Approximate values from a learned model (not calculations)

[ML-r2SCAN] orthorhombic V2CrRu3 (Cmmm, no. 65): predicted band gap = 0.00 eV
[ML-r2SCAN] tetragonal Sr2MnRh3Ge4 (P4mm, no. 99): plasma frequency = 3.21 eV
[ML-HSE06] orthorhombic Mg3Ta2Ti6InPt8 (Pccm, no. 49): predicted band gap = 0.00 eV
[ML-HSE06] AgAlO2 (Pna21), Si on Al's site (remark: further charges may be stable): transition level above valence band (+1/0) = 2.41 eV
[ML-HSEsol] orthorhombic MgAl3P3S (Pmn2_1, no. 31) (remark: without LO-TO splitting): top optical phonon = 476 cm-1
[ML-HSE06 on a learned potential's paths] wesselsite (strontium copper tetrasilicate), Sr vacancy hopping, ion charge: 2, path: the easiest: migration barrier = 2.79 eV
[ML-r2SCAN+rVV10 with HSE06 band edges] aluminum phosphide (110)/aluminum fluoride (01-12) stack: valence offset (film less substrate) = 6.17 eV
[ML-HSE06+SOC] Zn0.875Cd0.125Se0.1875Te0.8125/Al0.6875Ga0.3125Sb (substrate: GaSb(110)) (remark: this method failed a lab check): hole barrier from the first layer into the second = -0.65 eV
[ML-r2SCAN, from the Fermi surface] cubic Cs2MgNbO6 (Fm-3m, no. 225): mean plasma frequency = 1.58 eV
[ML-r2SCAN] trigonal Na2CeP2 (P-3m1, no. 164), (0001) slab: ionization energy = 2.79 eV
[ML-r2SCAN+D3] gallium-germanium amorphous alloy (75 at.% Ga and 25 at.% Ge) (remark: a learned potential made the glass): predicted gap without tail states = 1.63 eV
[ML-r2SCAN] triclinic GeZr3O8 (P-1, no. 2), neutral Zr-site vacancy, zirconium-rich environment: defect formation energy = 15.29 eV
[ML-r2SCAN] trigonal Ta5Cd12Ga28 (P3m1, no. 156): energy of formation = -0.02 eV/atom
[ML-r2SCAN] orthorhombic Sc2FeIr9 (Pnnm, no. 58), (1 1 0) slab: surface energy = 2.49 J/m2
[ML-r2SCAN with hybrid band edges] gallium nitride–amorphous Al0.6P0.4O1.16N0.5 interface (remark: a learned potential made the glass; this method failed a lab check): electron barrier = 3.19 eV
[ML-r2SCAN] cubic molybdenum (Im-3m, no. 229), dilute Nb impurity: heat of solution from its element = -0.48 eV